Estimates for ideal, clean interfaces

Crystal	Theory	Remark	Result
Os (0001) bonded to HfSi (111)	ML-predicted r2SCAN+rVV10	this method has passed no lab check, and failed one on pairs that react	interfacial cleavage energy 4.16 J/m²
Ta2N (10-10) with a Ta2Se (001) overlayer	ML-predicted r2SCAN+rVV10	-	work of separation (WoS) 1.5 J/m²
LaNbO4 (110) with a Nb2Se3 (10-1) overlayer	ML-predicted r2SCAN+rVV10	this method failed a lab check: work of separation	work of separation (WoS) 0.67 J/m²
Rh (110) with a Zr3AlN (001) overlayer	ML-predicted r2SCAN+rVV10	-	work of separation (WoS) 5.12 J/m²
I4/mmm HfH2(101) on P4/nmm BiOI(001)	ML-predicted r2SCAN+rVV10	this method failed a lab check: work of separation	work of separation (WoS) 0.44 J/m²
Sr3SiO (100) with a CuAu (110) overlayer	ML-predicted r2SCAN+rVV10	this method failed a lab check: work of separation	work of separation (WoS) 1.69 J/m²
Co2FeGa (100) with a Ru2B3 (10-12) overlayer	ML-predicted r2SCAN+rVV10	-	work of separation (WoS) 4.69 J/m²
PtSi (101) with a ZrB2 (11-20) overlayer	ML-predicted r2SCAN+rVV10	-	work of separation (WoS) 3.54 J/m²